Rough figures, taken from calculations and perturbed at random

Calculations on a single Ti atom replacing Hf next to the Hf vacancy in monoclinic HfO2 in P21/c with approximate HSE06 (remark: the host may rearrange around Ti_Hf–v_Hf(0); the host may rearrange around Ti_Hf–v_Hf(-1); Ti_Hf–v_Hf can rearrange into a lower defect) yield a location of ε(0/-1) above the valence band edge of 1.98 eV.

With approximate HSE06, we obtain for substitutional S on the N site directly beside the Y_Al substitutional defect in wurtzite AlN (remark: at or just beyond a band edge in HSE06) a 0/-1 level, VBM-referenced of 5.88 eV.

Calculations on the B_Si-Ga_Si pair in 4H-SiC with approximate HSE06 yield a position of the 0/-1 level above the VBM of 1.02 eV.

With approximate HSE06, we obtain for N substituting for O next to Y on the Zr site in HfZrO4 in Pc (an ordered alloy) (remark: the host may rearrange around N_O–Y_Zr(+6); N_O–Y_Zr(+6) may not be converged; the host may rearrange around N_O–Y_Zr(+4); N_O–Y_Zr(+4) may not be converged) a ε(+6/+4) referenced to the valence band edge of 0.58 eV.